A fitted model's guesses for possibly hypothetical materials (not first-principles results):

When diffusion of interstitial Sr in Ge₂O₇Sr₃ (space group #139) (ion charge: 2, path: the easiest) is calculated with ML-r2SCAN on a learned potential's paths, the diffusion barrier is 1.28 eV. We ran ML-r2SCAN+rVV10 on a learned potential's paths on diffusion of interstitial F in CdF₁₂Ta₂ (space group #2) (ion charge: 1, path: the easiest) and found that its diffusion barrier is 0.37 eV. We ran ML-HSE06 on a learned potential's paths on O migration by the vacancy mechanism in BaO (space group P63mc) (charge: -2, path: the easiest) and found that its diffusion barrier is 0.73 eV. When V_Ba migration in BaSe (space group #225) (ion charge: 2, path: the easiest) is calculated with ML-HSE06 on a learned potential's paths, the diffusion barrier is 1.71 eV. When Ti migration by the vacancy mechanism in Mg4Ti4IrN3O9 (space group P42/mnm) (path: the easiest) is calculated with ML-r2SCAN on a learned potential's paths, the diffusion barrier is 2.62 eV. When Zn migration by the interstitial mechanism in ZnGeAs2 (space group I-42d) (charge: 2, path: the easiest) is calculated with ML-r2SCAN on a learned potential's paths, the diffusion barrier is 0.43 eV. When V_Lu migration in Lu₂Se₇Zr₂ (space group #227) (ion charge: 3, path: the easiest) is calculated with ML-r2SCAN on a learned potential's paths, the diffusion barrier is 1.36 eV. When diffusion of interstitial O in Mg₂O₄Zr (space group #91) (path: the easiest) is calculated with ML-r2SCAN on a learned potential's paths, the diffusion barrier is 0.62 eV. We ran ML-HSE06 on a learned potential's paths on V_Ca migration in CCaOS₂ (space group #19) (ion charge: 2, path: the easiest) and found that its diffusion barrier is 0.72 eV. We ran ML-r2SCAN+rVV10 on a learned potential's paths on V_Cd migration in CdTe (space group #186) (ion charge: 2, path: the easiest) and found that its diffusion barrier is 0.86 eV. We ran ML-HSE06 on a learned potential's paths on S migration by the vacancy mechanism in Gd3Sc5S12 (space group Ia-3d) (charge: -2, path: the easiest) and found that its diffusion barrier is 0.85 eV. We ran ML-HSE06 on a learned potential's paths on V_Ca migration in CaGeO₃ (space group #148) (ion charge: 2, path: the easiest) and found that its diffusion barrier is 0.84 eV.